Estimates, from a fitted model

For each compound: ML-estimated fusion temperature [K]; ML-estimated Debye temperature [kelvins]; ML-estimated linear thermal expansion coefficient [10⁻⁶ K⁻¹]
Ga$_{9}$Te$_{2}$ (gallium telluride): 663 230 13.7
Rb$_{3}$YCl$_{6}$ (rubidium yttrium chloride): 1045 170 31.5
Cd$_{2}$Ge (cadmium germanide): 711 230 18.5
GaClO: 1004 280 15.5
intermetallic Ti$_{2}$Mn: 1622 430 10.7
cubic rubidium tin trichloride [Pm$\bar{3}$m]: 618 170 26.0
intermetallic YPd$_{2}$: 1781 270 12.7
Al$_{3}$Bi$_{3}$I$_{18}$BrCl: 578 110 29.0